These calculated values have been blurred a little, so none is exact

| crystal | symmetry | system | theory | transition level above valence band (+2/+1) [eV] |
|---|---|---|---|---|
| monoclinic HfO2 | P21/c | Nb on the Hf sublattice with H at an interstitial site as its nearest neighbour | approximate HSE06 | 3.6 |